Estimated by a model fitted to DFT

## film of PbS(100) [Fm-3m] on TbPO4(110) [I4_1/amd]
estimated r2SCAN+rVV10 results
work of separation: 0.46 J/m²

## film of Tc(0001) [P6_3/mmc] on TiO2(110) [P4_2/mnm]
estimated r2SCAN+rVV10 results
remark: this method failed a lab check: work of separation
work of separation: 1.72 J/m²

## film of HfO2(010) [Pbca] on TiS3(001) [P2_1/m]
estimated r2SCAN+rVV10 results
work of separation: 0.32 J/m²

## Pm-3m NdZn(111) on I4/mmm Y2BiO2(103)
estimated r2SCAN+rVV10 results
work of separation: 1.55 J/m²

## film of Nb3Se4(10-10) [P6_3/m] on W(110) [Im-3m]
estimated r2SCAN+rVV10 results
work of separation: 2.15 J/m²

## P63/mcm Ti5Si3(10-10) on Pca21 HfO2(210)
estimated r2SCAN+rVV10 results
remark: this method failed a lab check: work of separation
work of separation: 2.32 J/m²

## film of Mo3Si(100) [Pm-3n] on GeO2(01-11) [P3_121]
estimated r2SCAN+rVV10 results
remark: this method failed a lab check: work of separation
work of separation: 2.78 J/m²

## film of Ti3Se4(10-10) [P6_3/m] on Sr3SnO(100) [Pm-3m]
estimated r2SCAN+rVV10 results
work of separation: 1.34 J/m²

## Fm-3m HgF2(110) on Pna21 CdP2(100)
estimated r2SCAN+rVV10 results
work of separation: 1.43 J/m²

## film of LaRu2(111) [Fd-3m] on SrSi6N8(010) [Imm2]
estimated r2SCAN+rVV10 results
remark: this method failed a lab check: work of separation
work of separation: 2.18 J/m²

## film of HfTe2(0001) [P-3m1] on Rb2P3(111) [Fmmm]
estimated r2SCAN+rVV10 results
remark: this method failed a lab check: work of separation
work of separation: 0.46 J/m²

## film of Ti3InN(111) [Pm-3m] on Ba2TiSi2O8(110) [P4bm]
estimated r2SCAN+rVV10 results
remark: this method failed a lab check: work of separation
work of separation: 1.91 J/m²